Learned estimates of DFT results for possibly hypothetical materials (not first-principles results)

At the ML-DFT-r2SCAN level, Sm4SN2O2 (C2/c) (for T = 300 K) shows a κ_lat of 6.7 W/m-K.
At the ML-DFT-r2SCAN level, Cd2ZnS3 (Cc) (at 300 K) shows a κ_lat of 7.5 W/m-K.
At the ML-r²SCAN+U level, Cd3V2O8 (Cmc2_1) (for T = 300 K) shows a κ_lat of 1.50 W/m-K.
According to ML-DFT-r2SCAN, CoScTe (P2_1/c) (for T = 300 K) has a κ_lat of 5.9 W/m-K.
At the ML-DFT-r2SCAN level, TmVO4 (P3_221) (for T = 300 K) shows a κ_lat of 2.69 W/m-K.
According to ML-DFT-r2SCAN, Sc2TiSnO6 (P-31c) (for T = 300 K) has a κ_lat of 2.39 W/m-K.
At the ML-DFT-r2SCAN level, MoO3 (P-1) (for T = 300 K) shows a κ_lat of 5.1 W/m-K.
According to ML-r²SCAN+rVV10, C5H12N2O3 (P2/c) (for T = 300 K) has a κ_lat of 1.73 W/m-K.
At the ML-r²SCAN+rVV10 level, K3Lu2Cl9 (R-3c) (at 300 K) shows a κ_lat of 0.44 W/m-K.
According to ML-DFT-r2SCAN, Ca2AlGeAs (P2_1/m) (for T = 300 K) has a κ_lat of 2.12 W/m-K.
At the ML-r²SCAN+rVV10 level, TmLiTe2 (P-421m) (at 300 K) shows a κ_lat of 2.51 W/m-K.
At the ML-DFT-r2SCAN level, LaSc3(BO3)4 (R32) (at 300 K) shows a κ_lat of 2.91 W/m-K.
According to ML-DFT-r2SCAN, Sr5V2O9Cl2 (Amm2) (at 300 K) has a κ_lat of 1.21 W/m-K.
According to ML-DFT-r2SCAN, CaBe8N6 (R-3) (for T = 300 K) has a κ_lat of 16.1 W/m-K.
According to ML-DFT-r2SCAN, Ba3CuMo19O34 (P4_2/m) (for T = 300 K) has a κ_lat of 4.9 W/m-K.
At the ML-DFT-r2SCAN level, CaZr2O2(PO4)2 (P21/c) (at 300 K) shows a κ_lat of 2.52 W/m-K.
According to ML-r²SCAN+U, Ra3Fe2WO9 (P6_3mc) (for T = 300 K) has a κ_lat of 2.90 W/m-K.
At the ML-r²SCAN+rVV10 level, Sr6Si6Ge2Se3S13 (R-3c) (for T = 300 K) shows a κ_lat of 0.73 W/m-K.
According to ML-DFT-r2SCAN, Sb6IClO8 (P2/c) (for T = 300 K) has a κ_lat of 0.92 W/m-K.
At the ML-r²SCAN+U level, LaMo(PO4)2 (C2) (for T = 300 K) shows a κ_lat of 2.18 W/m-K.
According to ML-DFT-r2SCAN, Sn3P4 (P-43m) (for T = 300 K) has a κ_lat of 18.9 W/m-K.
According to ML-DFT-r2SCAN, BaGe(SbO4)2 (C2/m) (for T = 300 K) has a κ_lat of 3.52 W/m-K.
According to ML-DFT-r2SCAN, NdY3(BO3)4 (R32) (at 300 K) has a κ_lat of 1.75 W/m-K.
According to ML-r²SCAN+rVV10, Mg2Zn2SO3 (C2) (for T = 300 K) has a κ_lat of 18.3 W/m-K.
At the ML-r²SCAN+U level, TiWO5 (Cmcm) (for T = 300 K) shows a κ_lat of 6.1 W/m-K.
According to ML-DFT-r2SCAN, Ca2AlPN4 (I-4) (for T = 300 K) has a κ_lat of 9.4 W/m-K.
At the ML-r²SCAN+U level, ZnCoF4 (Cmmm) (for T = 300 K) shows a κ_lat of 9.9 W/m-K.
According to ML-DFT-r2SCAN, BaMg2Se3 (Immm) (for T = 300 K) has a κ_lat of 2.21 W/m-K.
At the ML-DFT-r2SCAN level, CaNi3Ga2Sb2O12 (Pn-3) (for T = 300 K) shows a κ_lat of 7.5 W/m-K.
According to ML-DFT-r2SCAN, Ru2Si3 (Pbcn) (for T = 300 K) has a κ_lat of 5.4 W/m-K.
At the ML-DFT-r2SCAN level, CdAl2S4 (I-4) (for T = 300 K) shows a κ_lat of 6.8 W/m-K.
At the ML-r²SCAN+U level, Sr4CrSbO8 (C2/m) (for T = 300 K) shows a κ_lat of 3.52 W/m-K.